Approximate values: calculated results with some random noise added.

The approximate r²SCAN+rVV10 data give the interface separation energy for Cu3Au(111) on cobalt monosilicide (110) as about 2.45 J m-2.
The approximate r²SCAN+rVV10 number for the work of separation per unit area of a face-centered cubic platinum(111)/trigonal Mg4Ta2O9(0001) junction (remark: this method failed a lab check: work of separation) is 0.74 J m-2.
Estimated work of separation per unit area for a cubic carbon(100)/silica(001) (P4_12_12) junction (approximate r²SCAN+rVV10): about 3.90 J m-2.
If you need the interface separation energy for Au(111) on SrVO3(110) (cubic perovskite structure), approximate r²SCAN+rVV10 gives 0.86 J m-2.
Question: For a trigonal Ge2As2Te5(0001)/orthorhombic CsS(101) junction, what is the work of separation per unit area in approximate r²SCAN+rVV10? Answer: about 0.5 J m-2.
